Throughout this document, values are a machine-learned model's estimates of what the named functional would produce, not calculations or measurements. Some random noise has been added.

The entry for Mg on a host lattice site located at the Ge(001)/SiO$_2$ boundary (remark: an idealized interface; a learned potential made the glass) records the surrogate r²SCAN interface segregation energy as -2.7 eV.
The predicted interfacial segregation energy for a single Te atom replacing Si at the V/Si(110) interface (remark: an idealized interface), using surrogate r²SCAN, is -1.99 eV.
Note that the surrogate r²SCAN segregation energy per dopant atom for an interstitial Mo atom placed at the WGe$_2$-on-Si(001) interface (remark: an idealized interface) is about -2.2 eV.
The surrogate r²SCAN functional places the energy of segregation (dopant at the optimal interface site minus dopant in the semiconductor) for RuB$_2$ (relaxed from COD 1510818) on Ge(001) with one Nb atom in an interstitial position at the interface (remark: an idealized interface) at -1.35 eV.
What does surrogate r²SCAN give for the segregation energy (negative when the best interface site is more stable than a site inside the semiconductor) of N substituting for Si at the interface between Ga$_{0.9}$Al$_{0.1}$O$_{1.5}$ and Si(001) (remark: an idealized interface; a learned potential made the glass)? -2.05 eV.
